{"formula": "Be3AsP3", "sg": "Cmce, no. 64", "case": "for T = 300 K", "xc": "ML-r²SCAN", "tunnelling percent of conductivity": 0.9}